Machine-learning estimates for known or invented materials (not simulated directly).

ML-r2SCAN+rVV10 shifted to the HSE06 gap run on SiSnAs6Se13S [No. 164] finished: direct-transition absorption onset at α = 1 × 10⁴ cm⁻¹ = 1.19 eV
ML-r2SCAN+rVV10 shifted to the HSE06 gap run on Bi2Sr5OTe [No. 123] finished: direct-transition absorption onset at α = 1 × 10⁴ cm⁻¹ = 1.39 eV
ML-r2SCAN shifted to the HSE06 gap run on Tl4AlMg3F13 [No. 13] finished: direct-transition absorption onset at α = 1 × 10⁴ cm⁻¹ = 5.13 eV
ML-r2SCAN+rVV10 shifted to the HSE06 gap run on SrLi4Br6 [No. 63] finished: direct-transition absorption onset at α = 1 × 10⁴ cm⁻¹ = 6.00 eV
ML-r2SCAN shifted to the HSE06 gap run on Bi2Rh2TiMg [No. 6] finished: direct-transition absorption onset at α = 1 × 10⁴ cm⁻¹ = 1.07 eV
ML-r2SCAN+rVV10 shifted to the HSE06 gap run on Al7Br9 [Pa-3] finished: direct-transition absorption onset at α = 1 × 10⁴ cm⁻¹ = 3.10 eV
ML-r2SCAN+rVV10 shifted to the HSE06 gap run on CoHI [No. 36] finished: direct-transition absorption onset at α = 1 × 10⁴ cm⁻¹ = 3.01 eV
ML-r2SCAN shifted to the HSE06 gap run on CdNa2SiSe4 [No. 7] finished: direct-transition absorption onset at α = 1 × 10⁴ cm⁻¹ = 3.29 eV
ML-r2SCAN shifted to the HSE06 gap run on ZnHg3Te4 [No. 121] finished: direct-transition absorption onset at α = 1 × 10⁴ cm⁻¹ = 0.49 eV
ML-r2SCAN+rVV10 shifted to the HSE06 gap run on ReRb2I2Cl4 [No. 12] finished: direct-transition absorption onset at α = 1 × 10⁴ cm⁻¹ = 2.79 eV
ML-r2SCAN+rVV10 shifted to the HSE06 gap run on HgIn2Se2S2 [C2] finished: direct-transition absorption onset at α = 1 × 10⁴ cm⁻¹ = 1.80 eV
ML-r2SCAN shifted to the HSE06 gap run on LaB12H12 [P31c] finished: direct-transition absorption onset at α = 1 × 10⁴ cm⁻¹ = 1.20 eV
ML-r2SCAN+rVV10 shifted to the HSE06 gap run on SmLiS2 [No. 166] finished: direct-transition absorption onset at α = 1 × 10⁴ cm⁻¹ = 3.65 eV
ML-r2SCAN shifted to the HSE06 gap run on Zr3O3N2 [No. 36] finished: direct-transition absorption onset at α = 1 × 10⁴ cm⁻¹ = 4.31 eV
ML-r2SCAN shifted to the HSE06 gap run on zirconium oxide phosphate (Zr2O(PO4)2) [No. 64] finished: direct-transition absorption onset at α = 1 × 10⁴ cm⁻¹ = 6.26 eV
ML-r2SCAN+rVV10 shifted to the HSE06 gap run on C16H16NTeV [P21] finished: direct-transition absorption onset at α = 1 × 10⁴ cm⁻¹ = 2.87 eV
ML-r2SCAN shifted to the HSE06 gap run on PuTh2O6 [No. 164] finished: direct-transition absorption onset at α = 1 × 10⁴ cm⁻¹ = 3.43 eV
ML-r2SCAN shifted to the HSE06 gap run on TlSbAg2F8 [No. 97] finished: direct-transition absorption onset at α = 1 × 10⁴ cm⁻¹ = 4.20 eV
ML-r2SCAN+U+rVV10 shifted to the HSE06 gap run on Fe2FrCl7 [No. 12] finished: direct-transition absorption onset at α = 1 × 10⁴ cm⁻¹ = 3.32 eV
ML-r2SCAN shifted to the HSE06 gap run on Ag3NbHfO6 [No. 58] finished: direct-transition absorption onset at α = 1 × 10⁴ cm⁻¹ = 3.31 eV
ML-r2SCAN shifted to the HSE06 gap run on ScMnTlSe3 [No. 63] finished: direct-transition absorption onset at α = 1 × 10⁴ cm⁻¹ = 2.33 eV
ML-r2SCAN shifted to the HSE06 gap run on Al2K2O3F2 [No. 12] finished: direct-transition absorption onset at α = 1 × 10⁴ cm⁻¹ = 6.82 eV
ML-r2SCAN+U shifted to the HSE06 gap run on UBa2K3H6 [No. 12] finished: direct-transition absorption onset at α = 1 × 10⁴ cm⁻¹ = 1.40 eV
ML-r2SCAN+rVV10 shifted to the HSE06 gap run on Pd2ZrHfRb2Se6 [No. 81] finished: direct-transition absorption onset at α = 1 × 10⁴ cm⁻¹ = 1.38 eV